Machine-learning estimates, not calculations

Pm3̄m CuAu₃(110)/Pnma ScAlO₃(100) junction by estimated r2SCAN+rVV10 (remark: this method failed a lab check: work of separation) => interfacial work of separation 1.2 J/m^2
I4/mcm Ta₂B(101)/Fm3̄m Rh(100) junction by estimated r2SCAN+rVV10 => interfacial work of separation 5.7 J/m^2
I4/mmm Cs₂HgO₂(101)/I4₁/a CaZnF₄(112) junction by estimated r2SCAN+rVV10 => interfacial work of separation 0.4 J/m^2
P4/nmm Ta₂Se(001)/Fm3̄m NaF(100) junction by estimated r2SCAN+rVV10 (remark: this method failed a lab check: work of separation) => interfacial work of separation 0.3 J/m^2
Sn(100) on a TiSi-terminated Ti₅Si₃(0001) substrate by estimated r2SCAN+rVV10 (remark: this method has passed no lab check, and failed one on pairs that react) => interfacial work of separation 1.8 J/m^2
P63/mmc V2AlC(0001) on Pmmn TaNi3(100) by estimated r2SCAN+rVV10 => interfacial work of separation 5.2 J/m^2
Ir(001) on a La₂SiO₅(1̄01) substrate by estimated r2SCAN+rVV10 (remark: this method failed a lab check: a work of adhesion's change between two substrates) => interfacial work of separation 1.3 J/m^2
P4/mmm TiAl(110)/I4̄ ZnIn₂Se₄(001) junction by estimated r2SCAN+rVV10 (remark: this method failed a lab check: work of separation) => interfacial work of separation 2 J/m^2